Machine-learning estimates (not first-principles results):

Calculations on Al3Li2S2 (R-3m) with ML-DFT (r2SCAN) yield an average sound velocity of 4.4 km s⁻¹.